Estimated by a model fitted to DFT

formula & symmetry & system & method & result \\
\hline
hexagonal GaN & - & Nb–Re defect pair (NbGa–ReGa) & ML-DFT-HSE06 & association energy for Fermi energy at the conduction band edge (positive = bound) 0.79 eV \\
cubic scandium sesquioxide & Ia$\bar{3}$ & complex formed by Na on the Sc site and a Sc self-interstitial & ML-DFT-HSE06 & association energy for (Na$_{Sc}$-Sc$_{i}$)′ formed from Na$_{Sc}$′′ + Sc$_{i}^{•}$ (positive = bound) 1.02 eV \\
wurtzite BeO & P6$_{3}$mc, No. 186 & Mo–Se defect pair (MoBe–SeO) & ML-predicted DFT-HSE06 & association energy for (Mo$_{Be}$-Se$_{O}$)$^{••}$ formed from Mo$_{Be}^{••}$ + Se$_{O}^{×}$ (positive = bound) 0.74 eV \\
hexagonal BN & - & Si–Co defect pair (Si$_{B}$–Co$_{i}$) & surrogate DFT-HSE06 & association energy for neutral pair from neutral constituents (positive = bound) 2.54 eV \\
m-HfO$_{2}$ & - & H–Li defect pair (H$_{i}$–Li$_{i}$) & ML-estimated DFT-HSE06 & association energy for (H$_{i}$-Li$_{i}$)$^{••}$ formed from H$_{i}^{•}$ + Li$_{i}^{•}$ (positive = bound) -0.09 eV \\
ZrSiO4 & I41/amd & La on Zr's site next to a vacancy of Zr & surrogate DFT-HSE06 & association energy for (La$_{Zr}$-v$_{Zr}$)$^{•}$ formed from La$_{Zr}^{×}$ + v$_{Zr}^{•}$ (positive = bound) 1.01 eV \\
β-Si$_{3}$N$_{4}$ & P6$_{3}$/m, No. 176 & C–Cd defect pair (CSi–CdSi) & surrogate DFT-HSE06 & association energy for neutral pair from neutral constituents (positive = bound) 1.47 eV \\
zinc-blende GaAs & - & Ca–Fe defect pair (Ca$_{Ga}$–Fe$_{i}$) & ML-DFT-HSE06 & association energy for Fermi energy at the valence band edge (positive = bound) 0.5 eV \\
monoclinic Ga$_{2}$O$_{3}$ & - & C–vacancy defect pair (CO–VGa) & ML-estimated DFT-HSE06 & association energy for (C$_{O}$-v$_{Ga}$)$^{•••}$ formed from C$_{O}^{••••}$ + v$_{Ga}$′ (positive = bound) 6.89 eV \\
HfSiO4 & I41/amd & Mg on Si's site next to W on Hf's site & estimated DFT-HSE06 & association energy for (Mg$_{Si}$-W$_{Hf}$)′′′′′ formed from Mg$_{Si}$′′ + W$_{Hf}$′′′ (positive = bound) -1.74 eV \\
tetragonal GeO$_{2}$ & - & Ga–Nb defect pair (GaGe–NbGe) & ML-predicted DFT-HSE06 & association energy for Fermi energy at mid-gap (positive = bound) 0.52 eV \\
diamond-cubic Ge & Fd$\bar{3}$m, No. 227 & As–Cr defect pair (As$_{Ge}$–Cr$_{i}$) & ML-estimated DFT-HSE06 & association energy for Fermi energy at the conduction band edge (positive = bound) 0.26 eV \\